# A fitted model's guesses (not first-principles results)

With ML-r2SCAN+rVV10 with HSE06 band edges, we obtain for a silver antisite on the calcium site in orthorhombic CaAgTeF (space group Cmcm) (remark: further charges may be stable) an ε(0/-) − E$_v$ of 0.04 eV.

With ML-DFT (r2SCAN), we obtain for tetragonal Bi$_2$Pt$_2$In (space group P4/mbm) a shear modulus of 21.9 GPa.

Calculations on orthorhombic Y$_7$Al$_6$Co$_2$Ge$_9$(103) surface (space group Imma) with ML-DFT (r2SCAN) yield a vacuum work function of 3.81 eV.

With ML-r2SCAN+rVV10, we obtain for K2Th2GaSb3Se12 (space group P63/m) (remark: without LO-TO splitting) a highest optical phonon frequency at Γ of 258 cm^-1.